# ML estimates for possibly hypothetical materials (not first-principles results)

ML-r2SCAN meta-GGA run on monoclinic Cu3As2O8 [P2_1/c, No. 14] finished: transverse wave speed c_T = 3.06 km s⁻¹
ML-r2SCAN+rVV10 run on C18H11ClO2S [C2] finished: energy difference between the first and second conduction bands = 0.04 eV
ML-r2SCAN meta-GGA run on trigonal CuNaSbO6 [P-31c, No. 163] finished: binding energy per atom relative to free atoms (SOC included) = 3.75 eV/atom
ML-r2SCAN meta-GGA run on tetragonal Sr4Ca2Mg3Ge15Rh6 [I-4m2, No. 119] finished: 400–700 nm absorption cross section per volume of a sphere in water in the small-particle limit = 16.7 μm²/μm³